Estimates, from a fitted model

Columns: ML-estimated fundamental gap [electronvolts]; ML-estimated Debye characteristic temperature [K]; ML-estimated average volume per atom [Å³]; ML-estimated enthalpy of formation from the elements [eV/at.]; ML-estimated static permittivity
AsCdGeLi3Se6 is 1.9 221 23.4 -0.74 12
NbNdCa2O6 is 3.9 473 13.54 -3.4 28
Cu2ZnSn0.4Ge0.6S4 is 1.8 330 19.24 -0.57 10
Gd3BiS6 (Pnnm) is 1.5 260 22.9 -1.8 30
SbTeFe is 0.17 356 20.6 -0.17 34
Bi2Te1.58Se1.42 (R-3m) is 0.23 171 31.3 -0.22 100
Fe2NiP1.94N0.06O8 is 2.9 494 11.23 -2.1 8
Co0.15Mg1.85GeO4 is 4.4 630 10.73 -2.6 7.8
LuHgCu2S4 is 1.6 222 20.5 -0.9 14
BaFeI0.95Br0.05O2 is 2.1 224 21.8 -2.1 11
Se0.77Te0.23 is 1.4 158 27.8 -0.01 16
Pr0.8Ca0.2Sc3B4O12 (C2/c) is 6.0 580 10.94 -3.4 13
AlV3S9 is 0.72 329 19.19 -0.9 11
W3Rb4ZnO12 is 4.7 224 18.12 -2.3 8
Na2MgH4 is 4.9 571 12.36 -0.29 9
Cu0.665Ga0.508Al0.127Ge0.36S2 is 2.3 332 19.62 -0.70 9
InTc2Br5 is 1.9 137 28.1 -0.66 7.6
Fe1.92Ba0.08SiSe4 (Pnma) is 0.9 233 22.0 -0.52 13
Cs3SNO3 is 4.3 157 24.1 -1.6 7.5
TlSbCr2O8 is 1.9 363 13.21 -1.7 16
Ca7H12Cl2 is 4.1 497 13.39 -1.0 10
AsPAu is 0.8 248 19.77 -0.06 19
Ga2Mo3S12 is 2.0 225 24.0 -0.60 7.7
Zn1.8Si0.2O2 is 3.6 438 11.98 -2.0 8
In3Hf3K4O12 is 4.1 385 14.82 -2.7 15
ZnS0.3Se0.7 (F-43m) is 2.8 289 21.7 -0.9 9
SrO6Br2 (P21) is 5.3 250 16.43 -0.8 6.8
Ca0.05Ba1.95YGaTe5 is 1.1 177 34.7 -1.5 16
CuNaK4Sb2Cl13 is 1.7 185 28.1 -1.5 9
Mg0.95Cu0.05O is 4.0 868 9.34 -3.0 10
AuNaI4 is 1.3 104 37.1 -0.49 9
Ba2ZnTeO6 is 3.7 382 13.65 -2.4 16